As₂BeSn (P4̄m2), 300 K
functional: ML-r2SCAN+rVV10
v_median of heat-carrying phonons: 2.38 km s⁻¹

BaLa2S4 (I-42d)
functional: ML-r2SCAN+rVV10
largest gap in the phonon spectrum: 10 cm⁻¹